Estimates, from a fitted model

For each compound: ML-estimated modulus of compression [GPa]; ML-estimated Debye temperature θ_D [K]
Zn3CaS3H2O14: 58 408
NdAl8Si4 (space group No. 139): 83 437
Mn2TaSbO8: 172 496
ordered Sn0.6Si0.4: 61 291
H9ReSr: 26.5 317
GdEr: 41.4 178
Ti4Pt2O: 220 318
RbRu2Bi2: 36.1 143
YFeP2: 114 436
LaNi2P0.1Ge1.9: 108 306
SrO6Te2: 92 319
YHoO3: 153 449
Rb2MnO3: 47.6 269
AsCoIn5: 66 213
Ca2Sb2Se6 (space group No. 14): 35.8 204
zinc monoiodide: 19.5 140